{"formula": "Ir(110)–monolayer PdS2 interface", "xc": "ML-r²SCAN+rVV10 with HSE06 band edges", "remark": "this method failed a lab check", "electron barrier [eV]": 0.84}
{"formula": "monolayer WS2 on Ca2N", "xc": "ML-r²SCAN+rVV10 with HSE06 band edges", "remark": "this method failed a lab check", "electron barrier [eV]": 0.42}
{"formula": "Pt3Sn(111)–monolayer Bi2Se3 interface", "xc": "ML-r²SCAN+rVV10 with HSE06 band edges", "remark": "this method failed a lab check", "electron barrier [eV]": -0.54}
{"formula": "Mg(10-10)–monolayer α-In2Se3 (tetrahedral In down) interface", "xc": "ML-r²SCAN+rVV10 with HSE06 band edges", "remark": "this method failed a lab check", "electron barrier [eV]": 0.01}
{"formula": "monolayer Bi2Se3 on Mg(10-10)", "xc": "ML-r²SCAN+rVV10 with HSE06 band edges", "remark": "this method failed a lab check", "electron barrier [eV]": -0.87}
{"formula": "monolayer InSe on ZrSiTe", "xc": "ML-r²SCAN+rVV10 with HSE06 band edges", "remark": "this method failed a lab check", "electron barrier [eV]": 0.86}
{"formula": "PdTe2–monolayer SnSe2 interface", "xc": "ML-r²SCAN+rVV10 with HSE06 band edges", "remark": "this method failed a lab check", "electron barrier [eV]": 0.17}
{"formula": "NiSi2(110)–monolayer BiOCl interface", "xc": "ML-r²SCAN+rVV10 with HSE06 band edges", "remark": "this method failed a lab check", "electron barrier [eV]": -0.07}
{"formula": "monolayer InSe on VTe2", "xc": "ML-r²SCAN+rVV10 with HSE06 band edges", "remark": "this method failed a lab check", "electron barrier [eV]": 0.78}
{"formula": "VN(100)–monolayer PtS2 interface", "xc": "ML-r²SCAN+rVV10 with HSE06 band edges", "remark": "this method failed a lab check", "electron barrier [eV]": 0.65}
{"formula": "Cu(111)–monolayer SnS2 interface", "xc": "ML-r²SCAN+rVV10 with HSE06 band edges", "remark": "this method failed a lab check", "electron barrier [eV]": 0.25}
{"formula": "In(101)–monolayer MoSSe (S side down) interface", "xc": "ML-r²SCAN+rVV10 with HSE06 band edges", "remark": "this method failed a lab check", "electron barrier [eV]": 0.18}
{"formula": "Ir(111)–monolayer PbI2 interface", "xc": "ML-r²SCAN+rVV10 with HSE06 band edges", "remark": "this method failed a lab check", "electron barrier [eV]": 0.38}
{"formula": "monolayer WSe2 on HfTe2", "xc": "ML-r²SCAN+rVV10 with HSE06 band edges", "remark": "this method failed a lab check", "electron barrier [eV]": 1.35}
{"formula": "1T-TaS2–monolayer MoSi2N4 interface", "xc": "ML-r²SCAN+rVV10 with HSE06 band edges", "remark": "this method failed a lab check", "electron barrier [eV]": 1.60}
{"formula": "As(01-12)–monolayer SnS2 interface", "xc": "ML-r²SCAN+rVV10 with HSE06 band edges", "remark": "this method failed a lab check", "electron barrier [eV]": 0.22}